crystal; symmetry; functional; result
Rb2CoS2; Ibam; ML-r2SCAN+rVV10 and HSE06; ε(0) 7
Zr6CoAl2; P-62m, no. 189; ML-DFT-PBEsol; bulk resistivity at room temperature 76 μΩ·cm